A machine-learned model estimated all of the following values to approximate the stated functional; they are not calculations or measurements. Some random noise has been added.

Next is substitutional As on the Si site sitting between the Yb3Ge5 (AlB2 type with ordered vacancies) film and the Si(111) surface (remark: an idealized interface), where estimated r2SCAN puts the energy of segregation (dopant at the optimal interface site minus dopant in the semiconductor) at -1.4 eV.
The table lists the estimated r2SCAN segregation energy (negative when the best interface site is more stable than a site inside the semiconductor) for interstitial Sc at the junction of amorphous Ga0.7La0.3O1.5 and Si(001) (remark: an idealized interface; a learned potential made the glass) as -4.4 eV.
Result for the C_Ge substitutional defect at the Ge(111) face beneath a layer of TiSi (remark: an idealized interface), estimated r2SCAN level, segregation energy (dopant energy at the best interface site minus that inside the semiconductor): -0.94 eV.
For reference, the estimated r2SCAN bulk-to-interface transfer energy (dopant energy at the best interface site minus that in the semiconductor) for one Pd atom in an interstitial position at the Cr (bcc)/Si(001) interface (remark: an idealized interface) is -2.1 eV.
When substitutional Si on the Ge site at the boundary between Ge(111) and a film of Os (hcp) (remark: an idealized interface) is treated with estimated r2SCAN, the segregation energy (negative when the best interface site is more stable than a site inside the semiconductor) is about -0.25 eV.
Evaluating the dopant segregation energy for an extra Pd atom between lattice sites placed at the Hf5Ge3-on-Si(110) interface (remark: an idealized interface) with estimated r2SCAN gives about -2.5 eV.
For a single Sn atom replacing Si at the plane of contact between amorphous Al0.7Ca0.3O1.35 and SiGe3(001) (remark: an idealized interface; a learned potential made the glass), the interfacial segregation energy (energy at the preferred interface site, taking the semiconductor interior as zero) at the estimated r2SCAN level of theory is -0.64 eV.
We report the estimated r2SCAN interfacial dopant segregation energy for the NbNi3/Si(111) interface with a substitutional In atom (remark: an idealized interface) as -1.2 eV.
